CoAsS (010) deposited on BaO (100)
functional: ML-r²SCAN+rVV10 with HSE06 band edges
E$_{v}$(film) - E$_{v}$(substrate): -0.5 eV

F-43m AlSb(110) on P63mc ZnO(0001)A
functional: ML-r²SCAN+rVV10 with HSE06 band edges
E$_{v}$(film) - E$_{v}$(substrate): 2.1 eV

I-42d MgGeAs2(110) on R-3m CdCN2(01-12), fit 2
functional: ML-r²SCAN+rVV10 with HSE06 band edges
E$_{v}$(film) - E$_{v}$(substrate): 1.2 eV

RbTmO$_{2}$ (0001) deposited on ZnO (11$\bar{2}$0)
functional: ML-r²SCAN+rVV10 with HSE06 band edges
remark: 4f levels left out
E$_{v}$(film) - E$_{v}$(substrate): 2.0 eV

BaBr$_{2}$ (100) deposited on Rb$_{2}$CaH$_{4}$ (001)
functional: ML-r²SCAN+rVV10 with HSE06 band edges
E$_{v}$(film) - E$_{v}$(substrate): -2.5 eV

Cmce BaB2Se6(001) on Pnma Bi2S3(100)
functional: ML-r²SCAN+rVV10 with HSE06 band edges
E$_{v}$(film) - E$_{v}$(substrate): 0.1 eV

LiF (100) deposited on rhombohedral LaAlO$_{3}$ (10$\bar{1}$4)
functional: ML-r²SCAN+rVV10 with HSE06 band edges
E$_{v}$(film) - E$_{v}$(substrate): -2.7 eV

YN (100) deposited on PbSe (100)
functional: ML-r²SCAN+rVV10 with HSE06 band edges
E$_{v}$(film) - E$_{v}$(substrate): -0.3 eV

Pna21 BiInO3(100) on Fd-3m Ge(110), fit 2
functional: ML-r²SCAN+rVV10 with HSE06 band edges
E$_{v}$(film) - E$_{v}$(substrate): -2.6 eV

ZnSe (110) deposited on monoclinic BiVO$_{4}$ (010)
functional: ML-r²SCAN+rVV10 with HSE06 band edges
E$_{v}$(film) - E$_{v}$(substrate): 1.9 eV

ZrSe$_{2}$ (0001) deposited on NdNbO$_{4}$ (010)
functional: ML-r²SCAN+rVV10 with HSE06 band edges
remark: 4f levels left out
E$_{v}$(film) - E$_{v}$(substrate): 2.1 eV

P42/mnm ZnF2(100) on P21 Te2O5(10-1), fit 3
functional: ML-r²SCAN+rVV10 with HSE06 band edges
E$_{v}$(film) - E$_{v}$(substrate): -1.3 eV

TlBr (100) deposited on ZnO (11$\bar{2}$0)
functional: ML-r²SCAN+rVV10 with HSE06 band edges
E$_{v}$(film) - E$_{v}$(substrate): 1.1 eV

Na$_{2}$S$_{5}$ (011) deposited on t-HfO$_{2}$ (001), fit 2
functional: ML-r²SCAN+rVV10 with HSE06 band edges
E$_{v}$(film) - E$_{v}$(substrate): 2.8 eV

ZnAl$_{2}$O$_{4}$ (100) deposited on Sr$_{2}$Nb$_{2}$O$_{7}$ (010)
functional: ML-r²SCAN+rVV10 with HSE06 band edges
E$_{v}$(film) - E$_{v}$(substrate): 0.1 eV

CaI$_{2}$ (0001) deposited on KI (110)
functional: ML-r²SCAN+rVV10 with HSE06 band edges
E$_{v}$(film) - E$_{v}$(substrate): -0.8 eV

F-43m ZnTe(110) on Fm-3m LiCl(100)
functional: ML-r²SCAN+rVV10 with HSE06 band edges
E$_{v}$(film) - E$_{v}$(substrate): 2.6 eV

hexagonal CdS (0001)B deposited on PbTe (100)
functional: ML-r²SCAN+rVV10 with HSE06 band edges
E$_{v}$(film) - E$_{v}$(substrate): -1.3 eV

C2/m Y2Si2O7(110) on Pm-3m BaSnO3(100)
functional: ML-r²SCAN+rVV10 with HSE06 band edges
E$_{v}$(film) - E$_{v}$(substrate): -0.5 eV

Ga$_{4}$GeO$_{8}$ (20$\bar{1}$) deposited on Ca$_{4}$As$_{2}$O (001)
functional: ML-r²SCAN+rVV10 with HSE06 band edges
E$_{v}$(film) - E$_{v}$(substrate): -4.3 eV

Ca$_{3}$SnO (100) deposited on K$_{2}$PdCl$_{4}$ (100)
functional: ML-r²SCAN+rVV10 with HSE06 band edges
E$_{v}$(film) - E$_{v}$(substrate): 3.3 eV

Sb$_{2}$Te$_{2}$Se (0001) deposited on WS$_{2}$ (0001)
functional: ML-r²SCAN+rVV10 with HSE06 band edges
E$_{v}$(film) - E$_{v}$(substrate): 0.6 eV

CdCl$_{2}$ (0001) deposited on BaSnO$_{3}$ (100), fit 2
functional: ML-r²SCAN+rVV10 with HSE06 band edges
E$_{v}$(film) - E$_{v}$(substrate): -2.4 eV

NaBr (100) deposited on NbO$_{2}$ (100)
functional: ML-r²SCAN+rVV10 with HSE06 band edges
E$_{v}$(film) - E$_{v}$(substrate): -2.3 eV

InGaP$_{2}$ (100) [zincblende (110)] deposited on SrN$_{6}$ (113)
functional: ML-r²SCAN+rVV10 with HSE06 band edges
E$_{v}$(film) - E$_{v}$(substrate): 2.4 eV

LiCl (100) deposited on SnF$_{3}$ (110)
functional: ML-r²SCAN+rVV10 with HSE06 band edges
E$_{v}$(film) - E$_{v}$(substrate): 0.1 eV

Pb$_{2}$ZrTiO$_{6}$ (110) [perovskite (100)] deposited on Si (100), fit 3
functional: ML-r²SCAN+rVV10 with HSE06 band edges
E$_{v}$(film) - E$_{v}$(substrate): -2.3 eV

PrOI (001) deposited on Ca$_{2}$Ge (001)
functional: ML-r²SCAN+rVV10 with HSE06 band edges
remark: 4f levels left out
E$_{v}$(film) - E$_{v}$(substrate): -3.9 eV

F-43m CdTe(110) on Fm-3m PbS(110)
functional: ML-r²SCAN+rVV10 with HSE06 band edges
E$_{v}$(film) - E$_{v}$(substrate): -0.3 eV

MgO$_{2}$H$_{2}$ (0001) deposited on CuInSe$_{2}$ (101)
functional: ML-r²SCAN+rVV10 with HSE06 band edges
E$_{v}$(film) - E$_{v}$(substrate): -0.2 eV

Fm-3m NaF(100) on Pnma Sb2S3(100)
functional: ML-r²SCAN+rVV10 with HSE06 band edges
E$_{v}$(film) - E$_{v}$(substrate): -3.1 eV

Dy$_{2}$O$_{3}$ (110) deposited on MgSb$_{2}$O$_{6}$ (100)
functional: ML-r²SCAN+rVV10 with HSE06 band edges
remark: 4f levels left out
E$_{v}$(film) - E$_{v}$(substrate): 1.3 eV